About these data: all values are estimated by a machine-learned model of the named method and are neither calculated nor measured. Some random noise has been added.

Density functional theory with ML-estimated HSE06 puts the pair stabilization energy (energy saved by combining two neutral defects into a neutral complex) for WS2 (P63/mmc) containing the Br_S substitutional defect and a single Ta atom replacing W as nearest neighbours at 1.8 eV.
At the ML-estimated HSE06 level, the defect-pair binding energy for O at an interstitial site with Au occupying one Ge site as its nearest neighbour in SiGe (F-43m) (remark: all defects neutral) is 0.6 eV.
The entry for the N_O substitutional defect and vanadium at an interstitial site in adjacent positions in the tetragonal SrTiO3 lattice records the ML-estimated HSE06 binding energy (energy released when two neutral defects form a neutral pair) as about 3.7 eV.
With ML-estimated HSE06, the pair binding energy (neutral charge states, negative if unbound) for the first-neighbour pair formed by an interstitial Co atom and interstitial C in zinc-blende GaP is about 2.37 eV.
The pair stabilization energy (energy saved by combining two neutral defects into a neutral complex) obtained with ML-estimated HSE06 for a single C atom replacing Zr immediately neighbouring the Sb-on-O substitution in ZrO2 is about 2.3 eV.
The ML-estimated HSE06 prediction for the overall binding energy of the Sn3SbV cluster in silicon (remark: all defects neutral) is about 3.5 eV.
Our ML-estimated HSE06 estimate of the association energy (energy released on pairing, with all species neutral) for a single Ga atom replacing Ge with C substituting for Ge as its nearest neighbour in germanium is 0.5 eV.
Result for an extra Co atom between lattice sites as a nearest neighbour of an interstitial W atom in hafnon, HfSiO4, ML-estimated HSE06 level, pair dissociation energy (energy needed to split the neutral pair into isolated neutral defects): about 1.3 eV.
Going by ML-estimated HSE06, the binding energy (cost of moving the two defects far apart, all species neutral) for a complex of an extra O atom between lattice sites and one Ga atom in place of a host Ge atom at nearest-neighbour separation in SiGe (F-43m) should be 0.4 eV.
The ML-estimated r2SCAN+rVV10 result for the interfacial work of separation of the Ta(110)/rhombohedral trifluoride-type AlF3(11-20) interface after the addition of a sheet density of 1.3e15 S atoms per cm² (remark: this method failed a lab check: a work of adhesion's change between two substrates) is about 0.6 J/m2.
ML-estimated HSE06 puts the sequential binding energy (energy with which the preformed neutral cluster holds one further neutral interstitial) for Cl at an interstitial site attached to a complex of one vacancy and one S on adjoining lattice sites in silicon at 4.1 eV.
The defect binding energy (pair and separate parts all uncharged, positive means bound) that ML-estimated HSE06 assigns to substitutional Cr on the Ge site adjacent to In substituting for Ge in Ge (Fd-3m) is 0.58 eV.
For the solute segregation energy (energy with the dopant at its preferred interface site less that with it in the semiconductor) for an interstitial B atom at the boundary between Si(110) and a film of HfGe2 (remark: an idealized interface), the ML-estimated r2SCAN value is -4.7 eV.
Checked the ML-estimated r2SCAN interfacial segregation energy (energy at the preferred interface site, taking the semiconductor interior as zero) for S at a site normally held by Si at the interface between IrGe and Si(111) (remark: an idealized interface) and got about -1.77 eV.
This section concerns an interface holding a sheet density of 8.4e14 Cl atoms per cm² between Pt(111) and corundum-type Al2O3(11-20) (remark: not checked against measurements), whose relaxed separation work in ML-estimated r2SCAN is about 0.0 J/m2.
This section concerns As substituting for O and a single Re atom replacing Ti in adjacent positions in the tetragonal SrTiO3 lattice (remark: all defects neutral), whose pairwise binding energy in ML-estimated HSE06 is 1.6 eV.
